A fitted model's guesses (not simulated directly)

[an ML model of a dielectric-dependent hybrid + spin-orbit coupling] β-Ga2O3/β-Al1.5Ga0.5O3, pseudomorphic on β-Al0.75In0.5Ga0.75O3(−201) (remark: this method failed a lab check): electron barrier from the first layer into the second = 1.16 eV